Crystal	Symmetry	System	Method	Remark	Result
NbAs(101)/Ca2ZnN2(001) contact	-	-	ML-r2SCAN+rVV10 with HSE06 band edges	this method failed a lab check	n-type Schottky barrier height 0.69 eV
ScCs3Br6	C2/c	-	ML-r2SCAN+rVV10	-	estimated band gap 3.65 eV
CaCuAl	Pnma	(001) surface	ML-RPBE	-	RPBE-calculated carbon adsorption energy ΔE_C* 2.60 eV
Mg2LiSiTe5As2Se3	C2/m	-	ML-DFT-HSE06	-	estimated band gap 0.43 eV
ZnAgGe2Te3	Cm	-	ML-DFT-HSE06	without LO-TO splitting	highest phonon wavenumber at q = 0 (without LO–TO splitting) 196 cm-1
amorphous Fe35N28Si15H22 at 2.571 g/cm³	-	-	ML-r2SCAN+rVV10	a learned potential made the glass	E-modulus 188 GPa
Zn2Ru4ZrGe	P4/mmm	-	ML-DFT-r2SCAN	-	plasma energy 4.55 eV
Ag2LiNaTe2	P1	at 300 K	ML-DFT-r2SCAN	-	κL (isotopically pure) 0.43 W/(m·K)